Estimates for ideal, clean interfaces

We ran ML-estimated r2SCAN+rVV10 on Ag(001) on ZrSi2(001) (C49 structure) (remark: this method has passed no lab check, and failed one on pairs that react) and found that its interface separation energy is 2.1 J m⁻².
We ran ML-estimated r2SCAN+rVV10 on KHoS<sub>2</sub>(10-11)/YF<sub>3</sub>(111) and found that its work of separation per unit area is 0.9 J m⁻².